Predictions of a model fitted to DFT for known or invented materials.

Task: estimate the ML-r²SCAN result for a dilute Si impurity in Mn (No. 213).
Answer: heat of solution ΔH<sub>sol</sub> from the pure element -0.84 eV

Task: estimate the ML-r2SCAN, quasi-harmonic to first order result for Ba<sub>8</sub>Sr<sub>3</sub>Al<sub>4</sub>Cu<sub>4</sub>Ge<sub>8</sub> (No. 1).
Answer: α<sub>V</sub>/3 at 300 K (r2SCAN) 15.2 10⁻⁶/K

Task: estimate the ML-r²SCAN result for a dilute Ga impurity in body-centered cubic Ru.
Answer: heat of solution ΔH<sub>sol</sub> from the pure element -0.50 eV

Q: What does ML-r²SCAN give for Ti<sub>2</sub>ON<sub>2</sub> (No. 12)?
A: The formation energy is -2.13 eV/atom.